Surrogate-model predictions for materials that may not exist (not calculations)

Task: estimate the ML-r²SCAN with HSE06 band edges result for antisite barium on the fluorine sublattice (Ba_F) in Au2BaF8 (I-4, #82) (remark: further charges may be stable).
Answer: (+/0) CTL above the VBM 2.7 eV

Task: estimate the ML-r2SCAN meta-GGA result for HfAl3/Si(111).
Answer: energy per unit interface area 1.1 J m⁻²

Q: What does ML-r²SCAN+rVV10 give for AlYBaTe4 (Cmm2, #35)?
A: The compression modulus is 32 GPa.

Task: estimate the ML-r2SCAN meta-GGA result for Pd2Ca2Si (Fdd2, #43).
Answer: resistivity ρ at 300 K 68 μΩ-cm